These calculated values have been blurred a little, so none is exact.

For reference, the approximate HSE06 hybrid DFT binding energy for neutral defects (positive means attraction) for N-site O complexed with Ga-site Li in wurtzite GaN is about 4.3 eV.
What does approximate HSE06 hybrid DFT give for the E(impurity at interface) − E(impurity in bulk Ge) of N_Ge or N_Si at the Ge/Si(110) interface (areal density 1.59 × 10¹⁴ cm⁻²) (remark: another sort of site lies lower)? -0.6 eV.
As for In_Ge or In_Si at the Ge/Si(001) interface (areal density 1.69 × 10¹⁴ cm⁻²), the energy change on moving the impurity from the main interface site to a substitutional site in the first silicon atomic layer with approximate r2SCAN meta-GGA comes out at about 0.2 eV.
What does approximate r2SCAN meta-GGA give for the E(impurity at interface) − E(impurity in bulk Ge) of the Ge/Si(110) heterojunction with O incorporated interstitially at the interface (areal density 0.8 × 10¹⁴ cm⁻²)? -1.56 eV.
For a system consisting of an O-site vacancy complexed with In-site Zr in c-In₂O₃, the approximate HSE06 hybrid DFT binding energy for neutral defects (positive means attraction) is -0.5 eV.
When a N-site vacancy complexed with Al-site Ge in wurtzite AlN (P6₃mc) is treated with approximate PBE0, the metastable (2-/-) thermodynamic transition level above the valence band edge is 5.21 eV.
With exchange and correlation described by approximate r2SCAN+rVV10 with HSE06 band edges, the valence band lineup (GaN measured from BaHI) for GaN (110) [F4̄3m] on BaHI (001) [P4/nmm] is 0.0 eV.
Question: For Ta on Sn's site next to a vacancy of Sn in rutile SnO2 (P42/mnm) (remark: Ta_Sn–v_Sn(+1) can rearrange into a lower defect; the host may rearrange around Ta_Sn–v_Sn(+1); the host may rearrange around Ta_Sn–v_Sn(0); Ta_Sn–v_Sn can rearrange into a lower defect), what is the (0/+) thermodynamic transition level above the valence band edge in approximate PBE0? Answer: 1.59 eV.
Approximate HSE06 + SOC puts the conduction band lineup (In₀.₇₅Al₀.₂₅As₀.₄₃₇₅P₀.₅₆₂₅ measured from InP) for InP/In₀.₇₅Al₀.₂₅As₀.₄₃₇₅P₀.₅₆₂₅, pseudomorphic on InP(001) at about 0.2 eV.
Entry for N in an interstitial position complexed with Hf-site Nb in monoclinic HfO₂ (remark: Nb_Hf–N_i(-3) can rearrange into a lower defect; Nb_Hf–N_i can rearrange into a lower defect; N_i(-3) can rearrange into a lower defect; the host may rearrange around N_i(-3); N_i can rearrange into a lower defect): approximate PBE0 binding energy for (Nb_Hf-Nᵢ)³⁻ from Nb_Hf⁰ + Nᵢ³⁻ (positive means attraction) = about 0.68 eV.
